ML-r²SCAN+rVV10 and r²SCAN predicts that hexagonal Br1 Hg3 Rh1 Se4 (P6₃mc) has an energy-harvesting figure of merit FOM_max of 0.22 GPa.

ML-r²SCAN+rVV10 predicts that glassy Si₀.₆₆Sr₀.₁₇Ba₀.₁₇O₀.₆₉₆N₀.₆₄₃ (remark: a learned potential made the glass) has a mean cation coordination number of 5.03.

ML-r2SCAN predicts that WNi2Ir (I-4m2) has an electrical resistivity times electron mean free path (ρ·λ) for transport along the best axis of 8.6 ×10⁻¹⁶ Ω m².

ML-r²SCAN+U shifted to the HSE06 gap predicts that rhombohedral Bi2 Ga1 O6 P1 (R3) has a real part of the refractive index at 589 nm with the electric field perpendicular to c of 2.35.

ML-r2SCAN gives orthorhombic BaPd₂Ge (barium palladium germanide) (Pmmn) a reflectance at 650 nm of 57.8 %.

ML-r²SCAN+SOC gives Sc3InSe6 (P3m1) a spin-orbit-induced spin splitting in the valence band of 0.05 meV.

ML-r2SCAN predicts that tetragonal Ta-Cr-Mn compound Ta₅CrMn₄ (P4/mmm) has a logarithmic volume derivative of the magnetic moment of 6.44.

ML-r²SCAN+rVV10 shifted to the HSE06 gap predicts that monoclinic Cs1 F12 K3 Sn2 Sr2 (C2/c) has a static index of refraction (electronic only) of 1.584.

ML-r2SCAN gives orthorhombic Th-Zr-Rh compound ThZr₃Rh₂ (Pmc2₁) an energy of cohesion of 6.24 eV atom⁻¹.

ML-r²SCAN with HSE06 band edges predicts that a Fe substitutional on Cu (Fe_Cu) in hexagonal Cu1 S7 Si1 Tb3 (P6₃) (remark: further charges may be stable; 4f levels left out) has a charge-state transition level (0/+1) under the CBM of 0.95 eV.

ML-r2SCAN gives LaGa2IrPd2Ru (Cc) a lowest bulk plasmon energy of 13.2 eV.

ML-r2SCAN gives monoclinic Zr-Sc-Ru-Rh compound Zr₁₂Sc₅Ru₁₂Rh₂ (C2/m) a density ρ of 8.22 g/cm^3.

ML-r2SCAN predicts that tetragonal Nb-V-Mo compound Nb₃VMo₄ (P4/mmm) has a ratio of absorption cross-section to particle volume for a small sphere suspended in water at wavelengths of 400 to 700 nm of 10.8 μm²/μm³.

ML-r²SCAN+rVV10 gives a Na(110)/Li₂CO₃(001) stack an interface spacing of 2.63 Å.

ML-r²SCAN+rVV10 with HSE06 band edges predicts that a hexagonal MoP(0001)/tetragonal Sr₄As₂O(001) Schottky contact (remark: this method failed a lab check) has a hole Schottky barrier of 1.70 eV.

ML-r2SCAN gives a neutral O vacancy (V_O) in orthorhombic Al1 F1 O1 (Fddd) (μ_O at the O-rich limit) a ΔM_tot of 0.01 Bohr magnetons.